According to ML-HSE, Bi1 Fe1 S3 (Pm, #6) has an electronic permittivity of 11. According to ML-r²SCAN, a (10-10) slab of Hg3 Te4 (P63/m, #176) has an adsorption energy of Cl by r2SCAN of -0.1 eV. At the ML-r²SCAN level, LaIr5 on Si(001), with segregated C shows an interface energy of -1.2 J/m². According to ML-HSE06 + SOC, Al0.9375Ga0.0625As0.125P0.875/InAs on InP(001) (remark: this method failed a lab check) has a hole barrier from the first layer into the second of -0.7 eV. At the ML-r2SCAN+D4 level, Li7N2Cl (R-3m) shows a formation energy of -0.8 eV/atom. According to ML-HSE06 + SOC, a Zn0.6875Mg0.3125Se0.8125Te0.1875/InAlAs (In fraction 0.25) heterostructure, (001) orientation, at the in-plane lattice constant of InP (remark: this method failed a lab check) has a hole barrier from the first layer into the second of -0.6 eV. At the ML-r²SCAN level, Cu3 Pb1 Se3 (Pm-3n, #223) shows a shear modulus of 15 GPa. At the ML-r²SCAN level, Ca2 F1 N1 (Pnma, #62) shows an electron effective mass of 0.4 m_e. At the ML-HSE06 + SOC level, a GaAsSb (Sb fraction 0.625)/In0.75Al0.25As0.25P0.75 heterostructure, (001) orientation, at the in-plane lattice constant of InP (remark: this method failed a lab check) shows a hole barrier from the first layer into the second of 0.9 eV. At the ML-r²SCAN level, Li1 Si3 Y2 (Cmmm, #65) shows a shear modulus of 56 GPa. At the ML-r2SCAN+rVV10 level, C12H8CoN10 (P-1, #2) shows a shear modulus of 8 GPa. At the ML-r2SCAN+rVV10 level, Ag9 N2 Te2 Tl9 (I41md, #109) shows a formation energy of 0.1 eV/atom.